ML estimates for materials that may not exist.

bilayer of Cu2As4S3Cl2 by ML-r²SCAN+rVV10 (remark: this method failed a lab check) → work of separation 0.351 J/m²
Na4MgAs2 in #13 by ML-r²SCAN+rVV10 → hole mass 1.28 m_e
MgIn3Cu2Pd in Imm2 by ML-r2SCAN meta-GGA → bulk modulus 87 GPa
La2InN in #63, neutral missing N atom (VN), N-rich by ML-r2SCAN meta-GGA → formation energy 3.43 eV
Li2BaGeS4 in #121 by ML-HSE06 hybrid DFT (remark: without LO-TO splitting) → highest zone-center phonon frequency 404 cm⁻¹
BaSr2Ti2O7 in I4/mmm by ML-HSE06 hybrid DFT → estimated band gap 3.39 eV
Na3AgMo2O8 in #166 by ML-r²SCANh → formation energy -2.00 eV per atom
CaTi2SnO6 in Pmm2 by ML-r2SCAN meta-GGA → electronic permittivity 5.45
Ti12BiTe4As3 in Cmm2 by ML-r2SCAN meta-GGA → formation energy -0.76 eV per atom
NaAl3Se5 in #61 by ML-r2SCAN meta-GGA → electronic permittivity by r2SCAN 4.86
La2Co2CN in #8 by ML-r2SCAN meta-GGA → resistivity at 300 K 48 μΩ cm
BaTiInSnIr in P4/mmm by ML-r2SCAN meta-GGA → bulk modulus 72 GPa
Ti4GaGe in #187, (11-20) facet by an ML model of the study of adsorption in HSE06 (starting from r²SCAN's structures) → adsorption energy of H by HSE06 -1.42 eV
Ca2N/GaSe monolayer by ML-r²SCAN+rVV10 → unrelaxed work of separation 1.47 J/m²
RaThInP3 in #63, Cd incorporated on the Ra sublattice (CdRa) by an ML model of the study of a defect (r²SCAN, against HSE06's band edges) (remark: further charges may be stable) → defect's formation energy in mid-gap, under the growth that favours it 1.43 eV
HfAs in Cmcm, (001) surface by an ML model of the study of adsorption in HSE06+D4 (starting from r²SCAN's structures) → adsorption energy of H by HSE06+D4 -0.99 eV